Machine-learning estimates, not calculations

LaBi(100) deposited on ZrW<sub>2</sub>(100)
functional: ML-predicted r2SCAN+rVV10
work of separation: 2.1 J/m²

Ag(110) deposited on Ni<sub>3</sub>S<sub>2</sub>(21-31)
functional: ML-predicted r2SCAN+rVV10
work of separation: 1.2 J/m²

Mo<sub>3</sub>B<sub>2</sub>(110) deposited on Ni<sub>3</sub>N(10-11)
functional: ML-predicted r2SCAN+rVV10
work of separation: 5.4 J/m²

Ag<sub>3</sub>AsS<sub>4</sub>(010) deposited on BaSi<sub>2</sub>O<sub>5</sub>(100)
functional: ML-predicted r2SCAN+rVV10
work of separation: 0.3 J/m²

Fm-3m ZrN(100) on Pmmn CrSBr(001)
functional: ML-predicted r2SCAN+rVV10
remark: this method failed a lab check: work of separation
work of separation: 0.6 J/m²

LiZn(111) deposited on CuAl<sub>2</sub>(101)
functional: ML-predicted r2SCAN+rVV10
work of separation: 1.8 J/m²

P42/nmc ZrO2(100) on I41/a CaZnF4(001)
functional: ML-predicted r2SCAN+rVV10
work of separation: 1.2 J/m²

Li<sub>2</sub>CeN<sub>2</sub>(0001) deposited on ZnO(10-10)
functional: ML-predicted r2SCAN+rVV10
work of separation: 1.3 J/m²

Ag<sub>2</sub>F(10-10) deposited on Sb<sub>2</sub>TeSe<sub>2</sub>(0001)
functional: ML-predicted r2SCAN+rVV10
remark: this method failed a lab check: work of separation
work of separation: 0.6 J/m²

I-4 ZnAl2Se4(100) on Pnma BaI2(100)
functional: ML-predicted r2SCAN+rVV10
work of separation: 0.7 J/m²

LaCd(100) deposited on YOF(0001)
functional: ML-predicted r2SCAN+rVV10
remark: this method failed a lab check: work of separation
work of separation: 0.7 J/m²

In(101) deposited on Ir(110)
functional: ML-predicted r2SCAN+rVV10
work of separation: 3.7 J/m²